ML estimates for materials that may not exist.

Compound; Space group; Case; Functional; Remark; Result
a-Si₃₁.₁La₃Sc₃O₄₆.₆N₁₆.₄; -; -; ML-r2SCAN; a learned potential made the glass; ΔE_form -2.47 eV atom⁻¹
Bi1 Cu2 La1 O2 Se2; P4mm, tetragonal; N substituting for O; ML-HSE06; further charges may be stable; acceptor level (0/-1) above Ev 0.04 eV